Surrogate-model predictions

Crystal, Space group, Case, Method, Remark, E(-2/-3) − E_VBM [eV]
HfO2, Pca21, nearest-neighbour configuration of the Fe-on-Hf substitution and substitutional Al on the Hf site, ML-estimated HSE06, shallow levels aren't counted, 3.53